{"compound": "Ge3PdZr2", "space_group": "Fmmm", "method": "ML-r2SCAN", "plasma energy ħω_p [eV]": 2.42}
{"compound": "Bi2H7Rh8Sr6", "space_group": "Pnnm", "method": "ML-r2SCAN", "plasma energy ħω_p [eV]": 2.39}
{"compound": "B6Ni3Y2", "space_group": "Cmmm", "method": "ML-r2SCAN", "intraband plasma energy at the r2SCAN level [eV]": 3.40}
{"compound": "Ba3Cu3Ni2P3Rh", "space_group": "P3m1", "method": "ML-r2SCAN", "plasma energy ħω_p [eV]": 3.74}
{"compound": "As3Se2", "space_group": "C2/m", "method": "ML-r2SCAN", "plasma energy ħω_p [eV]": 2.13}
{"compound": "Li2Ca5Nb3Ir2O20", "space_group": "P2/m", "method": "ML-r2SCAN", "plasma energy ħω_p [eV]": 0.84}
{"compound": "AuFe3LaNb5Pd", "space_group": "Cm", "method": "ML-r2SCAN", "plasma energy ħω_p [eV]": 2.35}
{"compound": "MnHf3Te8", "space_group": "R-3m", "method": "ML-r²SCAN+rVV10", "plasma energy ħω_p [eV]": 2.23}
{"compound": "Sr2Cl4Sn3Sb", "space_group": "P-4m2", "method": "ML-r2SCAN", "plasma energy ħω_p [eV]": 3.80}
{"compound": "MoO7Ta2", "space_group": "P21/c", "method": "ML-r2SCAN", "plasma energy ħω_p [eV]": 0.82}
{"compound": "CaPPt2Sr", "space_group": "P4/nmm", "method": "ML-r2SCAN", "plasma energy ħω_p [eV]": 3.38}
{"compound": "AsO3Sn", "space_group": "Cmcm", "method": "ML-r2SCAN", "plasma energy ħω_p [eV]": 3.50}
{"compound": "In9KNi2", "space_group": "P6/mmm", "method": "ML-r2SCAN", "plasma energy ħω_p [eV]": 3.94}
{"compound": "CdGa2Mg", "space_group": "P4/mmm", "method": "ML-r²SCAN+rVV10, from the Fermi surface", "mean plasma energy ħω_p [eV]": 9.75}
{"compound": "NiPPt2", "space_group": "R3m", "method": "ML-r2SCAN", "plasma energy ħω_p [eV]": 5.57}
{"compound": "AgGa2LaNi15W", "space_group": "R3m", "method": "ML-r2SCAN", "plasma energy ħω_p [eV]": 2.19}